Estimates from a network trained on simulations for possibly hypothetical materials (not calculations)

We ran ML-r²SCAN on a neutral La vacancy defect (Vac_La) in monoclinic Pd3LaSi2 (space group C2/m) and found that its change in net magnetic moment per vacancy is 0.00 μ_B.

When a neutral N vacancy defect (Vac_N) in monoclinic Al3Ba3N5 (space group C2/c) is calculated with ML-r²SCAN, the change in net magnetic moment per vacancy is 1.01 μ_B.

We ran ML-r²SCAN on a neutral Y vacancy in Y3MoCo8 (space group R3m) and found that its change in net magnetic moment per vacancy is 0.41 μ_B.

We ran ML-r²SCAN on a neutral Ni vacancy in Sc2MnNi3 (space group R-3m) and found that its change in net magnetic moment per vacancy is -0.13 μ_B.